Estimates, from a fitted model

compound | ML-estimated dielectric constant ε_∞
Rb2Bi8S13 10.5
GeC 7.3
K2NdF5 2.07
ZnAs2S4 6.9
Ca2Hf3O8 3.74
SrHo2S4 5.5
CuLa2O8Si2 3.29
Ca2I2O 3.73
Sr0.64Ba0.36O (Fm-3m) 3.59
La0.64In0.1235C0.0065Ga0.23N 7.2
Tb3CdI2Cl9 3.64
Zn0.1Co0.9IrO3 8.4
Mg0.86Mn0.14O (Fm-3m) 3.14
CsCr(WO4)2 3.78
Ca0.5Sr0.5Ga2Se4 6.0